Estimates, from a fitted model

Under ambient conditions, Pt₃Ta₁.₂Te₂.₈ has an ML-estimated electrical resistivity of 1732 μΩ·cm.